In2Se4Zn (space group #82) | ML-r2SCAN+rVV10 and r2SCAN | highest longitudinal piezoelectric coefficient g 50 mV m/N
AsCdGaTe (space group #5) | ML-r²SCAN | highest longitudinal piezoelectric coefficient g 13 mV m/N
AsGeLaO6 (space group #188) | ML-r²SCAN | highest longitudinal piezoelectric coefficient g 9 mV m/N
GdLa3O6 (space group #5) | ML-r2SCAN and HSE06 | highest longitudinal piezoelectric coefficient g 4 mV m/N
FSeTl (space group #156) | ML-r2SCAN+rVV10 and r2SCAN | highest longitudinal piezoelectric coefficient g 268 mV m/N
GeI2 (space group #186) | ML-r2SCAN+rVV10 and r2SCAN | highest longitudinal piezoelectric coefficient g 27 mV m/N
As2CaMgSr (space group #36) | ML-r2SCAN+rVV10 and r2SCAN | highest longitudinal piezoelectric coefficient g 134 mV m/N
Zn2SnSiSb4 (space group I-4) | ML-r²SCAN | highest longitudinal piezoelectric coefficient g 9 mV m/N
AlCu2InS3Se (space group #1) | ML-r²SCAN | highest longitudinal piezoelectric coefficient g 34 mV m/N
AgKO10Si4Zn (space group #19) | ML-r²SCAN | highest longitudinal piezoelectric coefficient g 23 mV m/N
Li3O14V5 (space group #157) | ML-r²SCAN | highest longitudinal piezoelectric coefficient g 151 mV m/N
Re5TaTe8 (space group #1) | ML-r²SCAN | highest longitudinal piezoelectric coefficient g 28 mV m/N
CaNb2O8Zr (space group #3) | ML-r²SCAN | highest longitudinal piezoelectric coefficient g 41 mV m/N
La7LuO12 (space group #24) | ML-r²SCAN | highest longitudinal piezoelectric coefficient g 2 mV m/N
BeCdCu4Ge6S16 (space group P2) | ML-r2SCAN+rVV10 and r2SCAN | highest longitudinal piezoelectric coefficient g 22 mV m/N
Cu3Li2MgSe5Y (space group #215) | ML-r²SCAN | highest longitudinal piezoelectric coefficient g 33 mV m/N
Bi9Ca2La3O21Sr (space group #99) | ML-r²SCAN | highest longitudinal piezoelectric coefficient g 47 mV m/N
As4SiSnZn2 (space group #82) | ML-r²SCAN | highest longitudinal piezoelectric coefficient g 7 mV m/N
S3SbTl3 (space group #160) | ML-r2SCAN+rVV10 and r2SCAN | highest longitudinal piezoelectric coefficient g 91 mV m/N
Pb4Th3TiO12 (space group Pm) | ML-r²SCAN | highest longitudinal piezoelectric coefficient g 102 mV m/N
SrPt(IO3)4 (space group P1) | ML-r²SCAN | highest longitudinal piezoelectric coefficient g 342 mV m/N
Cd2SiS4 (space group I-42m) | ML-r²SCAN | highest longitudinal piezoelectric coefficient g 88 mV m/N
MgSe (space group P63mc) | ML-r2SCAN+rVV10 and r2SCAN | highest longitudinal piezoelectric coefficient g 149 mV m/N